Estimated by a model fitted to DFT

When a zirconium vacancy adjacent to the potassium interstitial (V_Zr–K_i) in monoclinic ordered Hf0.5Zr0.5O2 [Pc] (long-range-ordered alloy) is calculated with ML-estimated hybrid DFT (HSE06) (remark: shallow levels aren't counted), the (-/3-) defect level above the top of the valence band is 1.78 eV.

We ran ML-estimated hybrid DFT (HSE06) on Cl on C's site next to O on C's site in 4H-SiC [P63mc] (remark: shallow levels aren't counted) and found that its (0/-) defect level above the top of the valence band is 2.83 eV.

We ran ML-predicted hybrid DFT (HSE06) on interstitial Be next to interstitial Ga in wurtzite GaN [P63mc] (remark: shallow levels aren't counted) and found that its (3+/2+) defect level above the top of the valence band is 2.51 eV.

When substitutional silver on the silicon site adjacent to substitutional nitrogen on the oxygen site (Ag_Si–N_O) in quartz (O2Si) [P3221] is calculated with ML-estimated hybrid DFT (HSE06) (remark: shallow levels aren't counted), the (-/2-) defect level above the top of the valence band is 4.29 eV.

When a substitutional silver dopant adjacent to a substitutional palladium dopant (Ag_Si–Pd_Si) in diamond cubic Si [Fd-3m] is calculated with estimated hybrid DFT (HSE06) (remark: shallow levels aren't counted), the (0/-) defect level above the top of the valence band is 0.62 eV.

We ran ML-hybrid DFT (HSE06) on substitutional arsenic on the oxygen site adjacent to substitutional cadmium on the zirconium site (As_O–Cd_Zr) in monoclinic O2Zr (remark: shallow levels aren't counted) and found that its (7+/5+) defect level above the top of the valence band is 0.07 eV.

When the iron interstitial adjacent to an oxygen interstitial (Fe_i–O_i) in orthorhombic HfO2 [Pca21] is calculated with surrogate hybrid DFT (HSE06) (remark: shallow levels aren't counted), the (-/2-) defect level above the top of the valence band is 3.96 eV.

When substitutional silicon on the arsenic site adjacent to the nickel interstitial (Si_As–Ni_i) in c-AsB is calculated with ML-estimated hybrid DFT (HSE06) (remark: shallow levels aren't counted), the (0/-) defect level above the top of the valence band is 0.21 eV.

When Mg on Al's site next to Sn on Al's site in alpha-Al2O3 [R-3c] is calculated with ML-hybrid DFT (HSE06) (remark: shallow levels aren't counted), the (0/2-) defect level above the top of the valence band is 6.26 eV.

We ran surrogate hybrid DFT (HSE06) on Si on Mo's site next to interstitial K in 2H-MoS2 [P63/mmc] (remark: shallow levels aren't counted) and found that its (0/-) defect level above the top of the valence band is 0.32 eV.

When substitutional arsenic on the zinc site adjacent to substitutional calcium on the gallium site (As_Zn–Ca_Ga) in monoclinic GaInO4Zn [P2/m] (long-range-ordered alloy) is calculated with estimated hybrid DFT (HSE06) (remark: shallow levels aren't counted), the (2+/+) defect level above the top of the valence band is 2.02 eV.

When substitutional hafnium on the gallium site adjacent to substitutional selenium on the phosphorus site (Hf_Ga–Se_P) in cubic GaP is calculated with estimated hybrid DFT (HSE06) (remark: shallow levels aren't counted), the (2+/0) defect level above the top of the valence band is 2.01 eV.

When the carbon interstitial adjacent to the iron interstitial (C_i–Fe_i) in beta-Ga2O3 is calculated with ML-estimated hybrid DFT (HSE06) (remark: shallow levels aren't counted), the (3+/2+) defect level above the top of the valence band is 1.67 eV.

We ran ML-predicted hybrid DFT (HSE06) on substitutional gallium on the lanthanum site adjacent to substitutional tin on the lanthanum site (Ga_La–Sn_La) in rhombohedral AlLaO3 (remark: shallow levels aren't counted) and found that its (2+/+) defect level above the top of the valence band is 0.16 eV.

When substitutional nitrogen on the oxygen site adjacent to substitutional tin on the silicon site (N_O–Sn_Si) in zircon-type HfO4Si is calculated with estimated hybrid DFT (HSE06) (remark: shallow levels aren't counted), the (2+/+) defect level above the top of the valence band is 1.21 eV.

When substitutional germanium on the aluminum site adjacent to substitutional manganese on the aluminum site (Ge_Al–Mn_Al) in wurtzite AlN is calculated with ML-estimated hybrid DFT (HSE06) (remark: shallow levels aren't counted), the (+/0) defect level above the top of the valence band is 1.75 eV.

We ran estimated hybrid DFT (HSE06) on Cd on Sn's site next to Cd on Sn's site in α-SnO [P4/nmm] (remark: shallow levels aren't counted) and found that its (0/2-) defect level above the top of the valence band is 0.44 eV.

We ran surrogate hybrid DFT (HSE06) on substitutional arsenic on the oxygen site adjacent to substitutional indium on the magnesium site (As_O–In_Mg) in periclase (MgO) (remark: shallow levels aren't counted) and found that its (6+/5+) defect level above the top of the valence band is 0.01 eV.

When substitutional phosphorus on the calcium site adjacent to a fluorine vacancy (P_Ca–V_F) in cubic CaF2 is calculated with estimated hybrid DFT (HSE06) (remark: shallow levels aren't counted), the (4+/2+) defect level above the top of the valence band is 2.95 eV.

We ran ML-predicted hybrid DFT (HSE06) on a substitutional arsenic dopant adjacent to the oxygen interstitial (As_C–O_i) in diamond (C) (remark: shallow levels aren't counted) and found that its (+/-) defect level above the top of the valence band is 2.69 eV.

We ran ML-estimated hybrid DFT (HSE06) on substitutional chlorine on the arsenic site adjacent to substitutional tellurium on the arsenic site (Cl_As–Te_As) in zinc-blende AsGa [F-43m] (remark: shallow levels aren't counted) and found that its (3+/+) defect level above the top of the valence band is 0.62 eV.

When substitutional fluorine on the germanium site adjacent to substitutional sulfur on the germanium site (F_Ge–S_Ge) in zinc-blende Si0.5Ge0.5 [F-43m] (long-range-ordered alloy) is calculated with ML-hybrid DFT (HSE06) (remark: shallow levels aren't counted), the (0/-) defect level above the top of the valence band is 0.93 eV.

When substitutional nitrogen on the oxygen site adjacent to the nickel interstitial (N_O–Ni_i) in bixbyite In2O3 is calculated with ML-predicted hybrid DFT (HSE06) (remark: shallow levels aren't counted), the (3+/+) defect level above the top of the valence band is 0.84 eV.

When substitutional sulfur on the oxygen site adjacent to substitutional tin on the silicon site (S_O–Sn_Si) in sinoite (N2OSi2) is calculated with ML-predicted hybrid DFT (HSE06) (remark: shallow levels aren't counted), the (2+/+) defect level above the top of the valence band is 0.5 eV.

When substitutional magnesium on the tungsten site adjacent to substitutional molybdenum on the tungsten site (Mg_W–Mo_W) in 2H-Se2W is calculated with surrogate hybrid DFT (HSE06) (remark: shallow levels aren't counted), the (-/2-) defect level above the top of the valence band is 0.72 eV.

We ran ML-estimated hybrid DFT (HSE06) on substitutional zirconium on the boron site adjacent to a nitrogen vacancy (Zr_B–V_N) in cubic BN (remark: shallow levels aren't counted) and found that its (+/0) defect level above the top of the valence band is 2.96 eV.

We ran ML-estimated hybrid DFT (HSE06) on substitutional silicon on the oxygen site adjacent to substitutional zirconium on the beryllium site (Si_O–Zr_Be) in bromellite (BeO) (remark: shallow levels aren't counted) and found that its (-/2-) defect level above the top of the valence band is 7.66 eV.